Surrogate-model predictions

Fm-3m YH2(111) on P63/mmc Mg(0001)
functional: estimated r²SCAN+rVV10
work of separation (WoS): 1.15 J/m²

cobalt aluminide (110)/thorium dioxide (110)
functional: estimated r²SCAN+rVV10
remark: this method failed a lab check: a work of adhesion's change between two substrates
interfacial cleavage energy: 1.05 J/m²

platinum(100)/cobalt(II) fluoride (101)
functional: estimated r²SCAN+rVV10
remark: this method failed a lab check: work of separation
work of separation (WoS): 0.86 J/m²

V2GaC(0001)/Ca3VN3(100)
functional: estimated r²SCAN+rVV10
remark: this method failed a lab check: work of separation
work of separation (WoS): 1.62 J/m²

Fm-3m YH2(110) on I-42d CuAlS2(110)
functional: estimated r²SCAN+rVV10
remark: this method failed a lab check: work of separation
work of separation (WoS): 1.53 J/m²

Ti5Si4(001)/HfIr3(111)
functional: estimated r²SCAN+rVV10
work of separation (WoS): 4.52 J/m²

ferroelectric orthorhombic zirconia(100)/hafnium oxide (010) [Pbca]
functional: estimated r²SCAN+rVV10
work of separation (WoS): 3.62 J/m²

Nb2B3(010)/Ca3SiO(001)
functional: estimated r²SCAN+rVV10
remark: this method failed a lab check: work of separation
work of separation (WoS): 1.27 J/m²

copper selenophosphate (010)/CaGa2As2(10-14)
functional: estimated r²SCAN+rVV10
work of separation (WoS): 0.57 J/m²

potassium(110)/c-BN(110)
functional: estimated r²SCAN+rVV10
remark: this method failed a lab check: work of separation
work of separation (WoS): 0.92 J/m²

tin(100)/tantalum disulfide (0001)
functional: estimated r²SCAN+rVV10
work of separation (WoS): 1.01 J/m²

palladium(111)/C49-structured titanium disilicide (111)
functional: estimated r²SCAN+rVV10
remark: this method has passed no lab check, and failed one on pairs that react
interfacial cleavage energy: 4.1 J/m²

copper dialuminide (211)/barium hydride chloride (001)
functional: estimated r²SCAN+rVV10
remark: this method failed a lab check: work of separation
work of separation (WoS): 0.4 J/m²

I4/mcm Hf2Ge(112) on Pnma IrSi(010)
functional: estimated r²SCAN+rVV10
work of separation (WoS): 3.74 J/m²

calcium fluoride (110)/Y3TaO7(100)
functional: estimated r²SCAN+rVV10
work of separation (WoS): 1.28 J/m²

fcc cobalt(111)/YNiSb(100)
functional: estimated r²SCAN+rVV10
remark: this method failed a lab check: work of separation
work of separation (WoS): 2.28 J/m²